Surrogate-model predictions

bixbyite In2O3, Zr_In-Re_In
functional: ML-estimated HSE06
association energy (> 0 is attractive) for Re_In (q = +1) + Zr_In (q = +1) + e⁻ → (Re_In-Zr_In) (q = +1): -0.14 eV

diamond cubic Si (Fd-3m), Sn on Si's site next to interstitial vanadium (V, which isn't a vacancy)
functional: ML-estimated HSE06
association energy (> 0 is attractive) for Sn_Si (q = 0) + vanadium_i (q = 0) → (Sn_Si-vanadium_i) (q = 0): 0.12 eV

wurtzite ZnO (P63mc), Al on Zn's site next to interstitial Ni
functional: ML-estimated HSE06
association energy (> 0 is attractive) for EF at the CBM: -0.07 eV

wurtzite AlN, Cl_i-Sr_Al
functional: ML-estimated HSE06
remark: shallow levels aren't counted
donor ionization energy (+1/0): 4.78 eV

monoclinic HfO2, Hf_i-Zr_Hf
functional: ML-estimated HSE06
association energy (> 0 is attractive) for EF at the CBM: 0.54 eV

hexagonal La2O3 (P-3m1, trigonal), Te_O-Ba_La
functional: estimated HSE06
association energy (> 0 is attractive) for EF at the CBM: 0.3 eV

c-BN, Mg_B-C_N
functional: ML-estimated HSE06
association energy (> 0 is attractive) for neutral defects: 1.14 eV

rhombohedral perovskite LaAlO3, Be_i-Hf_Al
functional: ML-HSE06
association energy (> 0 is attractive) for Hf_Al (q = +1) + Be_i (q = +2) → (Hf_Al-Be_i) (q = +3): -0.22 eV

4H-SiC (P6_3mc, hexagonal), Ge_Si-Ba_C
functional: ML-estimated HSE06
remark: shallow levels aren't counted
(+2/+1) CTL above the VBM: 0.99 eV

tetragonal SrTiO3 (I4/mcm, tetragonal), germanium hopping between interstitial positions, neutral
functional: estimated HSE06
migration barrier: 1.01 eV

C (Fd-3m, cubic), Mn_i-Be_C
functional: ML-HSE06
association energy (> 0 is attractive) for Be_C (q = 0) + Mn_i (q = +2) → (Be_C-Mn_i) (q = +2): 4.56 eV

alpha-Al2O3, Cr_i-Be_i
functional: estimated HSE06
association energy (> 0 is attractive) for Be_i (q = 0) + Cr_i (q = -1) → (Be_i-Cr_i) (q = -1): 0.99 eV

monoclinic ZrO2 (P2_1/c, monoclinic), magnesium hopping between interstitial positions, neutral
functional: estimated r2SCAN
migration barrier: 2.17 eV

wurtzite GaN, B_Ga-Ag_Ga
functional: ML-predicted HSE06
remark: shallow levels aren't counted
(0/−1) CTL below the CBM: 2.27 eV

diamond-cubic Ge, Cr_i-B_Ge
functional: ML-predicted HSE06
remark: shallow levels aren't counted
(+1/0) CTL above the VBM: 0.31 eV

zinc-blende CdTe (F-43m, cubic), chromium hopping between interstitial positions, +2 charge state
functional: ML-predicted r2SCAN
migration barrier: 0.55 eV

Si2N2O (Cmc21), Sn migration by the interstitial mechanism, orthorhombic, charge 0
functional: ML-predicted HSE06
migration barrier: 0.86 eV

anatase TiO2 (I41/amd), Ag on Ti's site next to a vacancy of O
functional: ML-HSE06
remark: shallow levels aren't counted
(+2/+1) CTL above the VBM: 0.96 eV

zinc-blende AlAs (F-43m, cubic), iodine–vacancy pair moving on the arsenic sublattice, +3 charge state
functional: ML-predicted HSE06
migration barrier: 2.71 eV

InGaZnO4 (P2/m), W on In's site next to interstitial Co, an ordered alloy
functional: ML-estimated HSE06
remark: shallow levels aren't counted
(+2/+1) CTL above the VBM: 2.88 eV

zinc-blende GaAs (F-43m), In on Ga's site next to interstitial N
functional: surrogate HSE06
remark: shallow levels aren't counted
(+1/0) CTL above the VBM: 0.29 eV

cubic Y2O3 (Ia-3), N on O's site next to N on O's site
functional: surrogate HSE06
association energy (> 0 is attractive) for N_O (q = 0) + N_O (q = +1) → (N_O-N_O) (q = +1): 2.47 eV

cubic GaSb, Nb_Ga-Na_Ga
functional: surrogate HSE06
association energy (> 0 is attractive) for Na_Ga (q = 0) + Nb_Ga (q = 0) → (Na_Ga-Nb_Ga) (q = 0): 0.19 eV

Cu2O (Pn-3m), Cl on O's site next to Ti on Cu's site
functional: surrogate HSE06
remark: shallow levels aren't counted
(+2/0) CTL above the VBM: 0.59 eV